Estimates, from a fitted model

Each compound, then its ML-estimated lattice constant c [Å]
ErGe6V6 (P6/mmm): 7.9
Al1.8B0.2O3 (R-3c): 14.5
Co8Bi8OI (P4): 7.6
NCaPb (P-6m2): 9.3
Ta2Al0.6As0.4C (P63/mmc): 19.2
CeCu2Si3 (P6/mmm): 6.7
Zr5Fe3 (P63/mcm): 7.0
Nd3AlCoSe7 (P63): 5.9
Pr2Co2Se2O3 (I4/mmm): 19.2
La0.9Ce0.1Cr2Si2C (P4/mmm): 5.4
PrHfSn (P4/nmm): 10.0
K4Mo21S25 (R-3c): 12.4
K5PdGe2 (P63/mmc): 14.2
Si3Ge4 (R-3m): 26.9
La4PCl3O3 (P63mc): 10.1
Cr4NaBO14 (I4): 7.8